Values estimated by a neural network for real and hypothetical materials (not first-principles results)

Cu₄Ca₃Ba₂ [P2₁/c]; ML-DFT (r2SCAN); plasma energy 2.05 eV